Estimated by a model fitted to DFT

## α-Al2O3, Ni interstitial beside Sc at an Al site
ML-predicted HSE06 results
binding energy of the complex formed via Sc_Al(0) + Ni_i(+2) → Sc_Al–Ni_i(+2): 0.25 eV

## monoclinic HfO2, Si-on-Hf substitution immediately neighbouring the Sc-on-Hf substitution
ML-predicted HSE06 results
binding energy at E_F = the conduction band's bottom: -0.19 eV